PbHfO3/SrSn0.25Hf0.75O3, (001) orientation, at the in-plane lattice constant of CaSnO3 by an ML model of a dielectric-dependent hybrid + spin-orbit coupling (remark: this method failed a lab check) -> VBM of the first layer relative to the second layer 1.41 eV
Bi0.5La0.5ScO3/LaScO3, (001) orientation, at the in-plane lattice constant of KTa0.5Sb0.5O3 by an ML model of a dielectric-dependent hybrid + spin-orbit coupling (remark: this method failed a lab check) -> VBM of the first layer relative to the second layer 0.83 eV
BiSc0.25Al0.75O3/AgSbO3, (001) orientation, at the in-plane lattice constant of LaAlO3 by an ML model of a dielectric-dependent hybrid + spin-orbit coupling (remark: this method failed a lab check) -> VBM of the first layer relative to the second layer 0.28 eV
NaSb0.5Ta0.5O3/LaAlO3, (001) orientation, at the in-plane lattice constant of Na0.5Ag0.5Ta0.5Nb0.5O3 by an ML model of a dielectric-dependent hybrid + spin-orbit coupling (remark: this method failed a lab check) -> VBM of the first layer relative to the second layer -0.60 eV
KNbO3/BiIn0.25Ga0.75O3, (001) orientation, at the in-plane lattice constant of SrTiO3 by an ML model of a dielectric-dependent hybrid + spin-orbit coupling (remark: this method failed a lab check) -> VBM of the first layer relative to the second layer -0.89 eV
SrSn0.75Ti0.25O3/NaNbO3 on PbTiO3(001) by an ML model of a dielectric-dependent hybrid + spin-orbit coupling (remark: this method failed a lab check) -> VBM of the first layer relative to the second layer -0.38 eV
SrSnO3/KTaO3, (001) orientation, at the in-plane lattice constant of BiInO3 by an ML model of a dielectric-dependent hybrid + spin-orbit coupling (remark: this method failed a lab check) -> VBM of the first layer relative to the second layer -0.52 eV
β-Al0.25Ga1.75O3/β-Ga2O3 on β-AlIn0.5Ga0.5O3(001) by an ML model of a dielectric-dependent hybrid + spin-orbit coupling (remark: this method failed a lab check) -> VBM of the first layer relative to the second layer 0.01 eV
Na0.5K0.5TaO3/SrSnO3, (001) orientation, at the in-plane lattice constant of SrTiO3 by an ML model of a dielectric-dependent hybrid + spin-orbit coupling (remark: this method failed a lab check) -> VBM of the first layer relative to the second layer 0.41 eV
AgNbO3/SrHfO3, (001) orientation, at the in-plane lattice constant of Sr0.5Ca0.5SnO3 by an ML model of a dielectric-dependent hybrid + spin-orbit coupling (remark: this method failed a lab check) -> VBM of the first layer relative to the second layer 1.24 eV
LaScO3/Pb0.5Sr0.5HfO3, (001) orientation, at the in-plane lattice constant of PbHf0.5Ti0.5O3 by an ML model of a dielectric-dependent hybrid + spin-orbit coupling (remark: this method failed a lab check) -> VBM of the first layer relative to the second layer -0.78 eV
β-In0.25Al0.75GaO3/β-Ga1.5Al0.5O3, (−201) orientation, at the in-plane lattice constant of β-Al0.75Ga1.25O3 by an ML model of a dielectric-dependent hybrid + spin-orbit coupling (remark: this method failed a lab check) -> VBM of the first layer relative to the second layer 0.14 eV